Values estimated by a neural network for real and hypothetical materials (not calculations).

Task: estimate the ML-r2SCAN+rVV10 result for Fr15O4Te3 (space group P63/mmc).
Answer: cohesive energy 2.68 eV/atom

Q: What does ML-r2SCAN give for Ra3Sr6P6N16 (space group P21/m)?
A: The cohesive energy is 4.77 eV/atom.

Task: estimate the ML-r2SCAN result for Y5ZrPt6 (space group Immm).
Answer: cohesive energy 6.25 eV/atom

Task: estimate the ML-r2SCAN result for Ag2CuSn (space group Pmmn).
Answer: cohesive energy 3.13 eV/atom